Approximate values from a learned model for materials that may not exist (not first-principles results)

1. LaAlO3 (Cmcm), Co on La's site: ML-HSE06 (remark: further charges may be stable) (1−/0) level's depth below the conduction band minimum 3.68 eV